# ML estimates (not first-principles results)

Formula; Space group; System; Functional; Remark; Result
rhombohedral MoS2 (0001) covered by trigonal Ag2F (10-10); -; -; ML-r²SCAN+rVV10 with HSE06 band edges; this method failed a lab check; Schottky barrier Φn 0.42 eV
Al2ZnSiP4; I-4; temperature: 300; ML-r2SCAN; -; direction-averaged phonon thermal conductivity of the isotopically pure crystal at room temperature from the Boltzmann transport equation with r2SCAN 36 W/(m·K)
glassy germanium-tellurium-sulfur (7 at.% Ge, 75 at.% Te and 18 at.% S); -; -; ML-r²SCAN+rVV10; a learned potential made the glass; gravimetric density 5.16 g/cc
In (001)/monolayer GeS junction; -; -; ML-r²SCAN+rVV10; -; unrelaxed separation energy per unit area 0.46 J m-2
a-SiO2/NbSi interface; -; -; ML-r2SCAN; a learned potential made the glass; unrelaxed interfacial separation energy per unit area 0.68 J m-2
Hf6IrN4; Cmmm; -; ML-PBEsol; -; bulk resistivity at room temperature 32.7 μΩ·cm
CaPdGa11; P-62m; -; ML-r2SCAN; -; unscreened plasma frequency 5.71 eV
PdSiF6; R-3; -; ML-r2SCAN; -; r2SCAN high-frequency relative permittivity 2.49